Estimates for ideal, clean interfaces

NbGa3(101) [I4/mmm] grown on BaNiO3(10-10) [P63/mmc] / ML-r2SCAN+rVV10 (remark: this method failed a lab check: work of separation) / work of separation 1.37 J/m²
C2/m Ga4GeO8(001) on I-42d ZnSnSb2(110) / ML-r2SCAN+rVV10 / work of separation 1.11 J/m²
Mo2N(101) [I41/amd] grown on Tl(10-10) [P63/mmc] / ML-r2SCAN+rVV10 / work of separation 2.36 J/m²
P-3m1 CaI2(0001) on Immm CsS(010) / ML-r2SCAN+rVV10 / work of separation 0.16 J/m²
CaZnF4(101) [I41/a] grown on ZnCN2(110) [I-42d] / ML-r2SCAN+rVV10 / work of separation 0.98 J/m²
Cmcm CrB(010) on Fd-3m Ge(100) / ML-r2SCAN+rVV10 (remark: this method failed a lab check: work of separation) / work of separation 3.91 J/m²
MoO2(10-1) [P21/c] grown on TaNi3(100) [Pmmn] / ML-r2SCAN+rVV10 / work of separation 2.54 J/m²
NbN(10-12) [P-6m2] grown on ZrIr3(100) [Pm-3m] / ML-r2SCAN+rVV10 / work of separation 5.22 J/m²
film of Os(0001) on rutile-type ZnF2(100) / ML-r2SCAN+rVV10 (remark: this method has passed no lab check, and failed one on pairs that react) / work of separation 0.86 J/m²
AuSn4(110) [Ccce] grown on TiN(100) [Fm-3m] / ML-r2SCAN+rVV10 / work of separation 0.94 J/m²
Cu6Sn5(001) [C2/c] grown on CuAu3(110) [Pm-3m] / ML-r2SCAN+rVV10 / work of separation 2.43 J/m²
Cmcm CaSO4(001) on Fm-3m PbS(111) / ML-r2SCAN+rVV10 / work of separation 0.22 J/m²
NiS(02-21) [R3m] grown on V3Sb(100) [Pm-3n] / ML-r2SCAN+rVV10 / work of separation 3.39 J/m²
Sr2Ta2O7(010) [Cmcm] grown on DyCl3(001) [Cmcm] / ML-r2SCAN+rVV10 / work of separation 0.26 J/m²
YCuS2(001) [Pnma] grown on Al6Ge5(11-20) [R-3c] / ML-r2SCAN+rVV10 / work of separation 0.76 J/m²
LuS(100) [Fm-3m] grown on KErS2(10-11) [R-3m] / ML-r2SCAN+rVV10 (remark: this method failed a lab check: work of separation) / work of separation 0.8 J/m²
BaMoO3(110) [Pm-3m] grown on PrMg(100) [Pm-3m] / ML-r2SCAN+rVV10 / work of separation 2.46 J/m²
Im-3m Ir3Ge7(110) on Fm-3m LiI(100) / ML-r2SCAN+rVV10 (remark: this method failed a lab check: work of separation) / work of separation 0.52 J/m²
PtGe2(110) [Pnnm] grown on Mg3P2(110) [Ia-3] / ML-r2SCAN+rVV10 (remark: this method failed a lab check: work of separation) / work of separation 1.24 J/m²
Nb4N5(100) [I4/m] grown on BaNb2O6(001) [C2221] / ML-r2SCAN+rVV10 (remark: this method failed a lab check: work of separation) / work of separation 1.76 J/m²
Cr(110) on Al-ended LiAlO2(101) (γ-LiAlO2 structure) / ML-r2SCAN+rVV10 (remark: this method failed a lab check: a work of adhesion's change between two substrates) / work of separation 1.91 J/m²
NbGe2(10-11) [P6222] grown on NbSi2(10-11) [P6222] / ML-r2SCAN+rVV10 / work of separation 4.54 J/m²
Ta4AlC3(0001) [P63/mmc] grown on CoAl(110) [Pm-3m] / ML-r2SCAN+rVV10 / work of separation 4.79 J/m²
ThN(111) [Fm-3m] grown on Cu3Au(100) [Pm-3m] / ML-r2SCAN+rVV10 / work of separation 3.22 J/m²